Estimates only: a machine-learned model predicted what each named method would give, and no value below is a calculation or measurement. Some random noise has been added.

If you need the segregation energy (minimum dopant energy over interface sites minus its energy within the semiconductor) for the Au interstitial at the Sb/Si(001) interface (remark: an idealized interface), ML-predicted r2SCAN gives -2.6 eV.
Checked the ML-predicted r2SCAN best-site segregation energy for one Ti atom in an interstitial position where amorphous Ga2O3 meets Si(001) (remark: an idealized interface; a learned potential made the glass) and got -1.79 eV.
With exchange and correlation described by ML-predicted r2SCAN, the dopant segregation energy (best interface site relative to the semiconductor interior, negative if the interface is preferred) for substitutional S in the interfacial region of Sr/Si(111) (remark: an idealized interface) is -1.8 eV.
ML-predicted r2SCAN predicts the solute segregation energy (energy with the dopant at its preferred interface site less that with it in the semiconductor) for the Al_Si substitutional defect placed at the amorphous Al0.5Ca0.5O0.91N0.23-on-Si3Ge(001) interface (remark: an idealized interface; a learned potential made the glass) to be -0.4 eV.
With ML-predicted r2SCAN, the energy of segregation (dopant at the optimal interface site minus dopant in the semiconductor) for an extra Nb atom between lattice sites at the Ga (α-gallium)/SiGe(001) interface (remark: an idealized interface) is -2.2 eV.
Method: ML-predicted r2SCAN; property: bulk-to-interface segregation energy; structure: the Tm/SiGe(110) interface with substitutional Te on the Si site (remark: an idealized interface); value: -2.5 eV.
For the energy of segregation (dopant at the optimal interface site minus dopant in the semiconductor) for an interface between amorphous Hf0.5Zr0.5O1.45N0.36 and Si(001) containing an extra Zr atom between lattice sites (remark: an idealized interface; a learned potential made the glass), the ML-predicted r2SCAN value is about -4.5 eV.
We report the ML-predicted r2SCAN energy of segregation (dopant at the optimal interface site minus dopant in the semiconductor) for one Fe atom in an interstitial position in the interfacial region of ScNi2Ga (relaxed from COD 1523490)/Si(001) (remark: an idealized interface) as about -1.6 eV.
If ML-predicted r2SCAN is used for an interstitial H atom placed at the NiSi2-on-Ge(111) interface (remark: an idealized interface), the resulting interfacial segregation energy is -0.89 eV.
The interface segregation energy (referenced to the dopant inside the semiconductor, negative if the best interface site attracts it) obtained with ML-predicted r2SCAN for the Ni3Sb (relaxed from COD 1537947)/Si(111) heterointerface hosting the N interstitial (remark: an idealized interface) is about -1.0 eV.
